Surrogate-model predictions

| crystal | space group | case | functional | remark | result |
|---|---|---|---|---|---|
| germanium | - | extra Cr atom between lattice sites as a nearest neighbour of Sn on the Ge sublattice | ML-estimated HSE06 | shallow levels aren't counted | location of ε(+2/+1) above the valence band edge 0.09 eV |
| silicon | - | Cu_i-Si_i pair | ML-predicted HSE06 | shallow levels aren't counted | 0/-1 level relative to the VBM 0.95 eV |
| hexagonal La2O3 | - | complex of C at a La site and an In_La substitution | ML-HSE06 | shallow levels aren't counted | thermodynamic charge transition level (-4/-5) from the valence band 4.37 eV |
| β-Si3N4 | - | As on Si's site next to Ca on Si's site | ML-predicted HSE06 | shallow levels aren't counted | ε(+1/0) − E_V 0.8 eV |
| 2H-MoS2 | - | interstitial O atom directly beside B substituting for Mo | estimated HSE06 | shallow levels aren't counted | ε(-1/-2) − E_V 0.84 eV |
| anatase TiO2 | - | complex of substitutional Ga on the Ti sublattice and a K atom occupying a Ti site | estimated HSE06 | shallow levels aren't counted | (-1/-2) level measured from the valence band maximum 1.32 eV |
| C | Fd-3m | I_C substitutional defect directly beside Mg on the C sublattice | ML-estimated HSE06 | shallow levels aren't counted | ε(0/-1) referenced to the valence band edge 3.71 eV |
| baddeleyite-type HfO2 | - | P_Hf substitutional defect in the first coordination shell of substitutional Sn on the Hf site | ML-estimated HSE06 | - | binding energy (positive if they attract) (between neutral defects) 0.21 eV |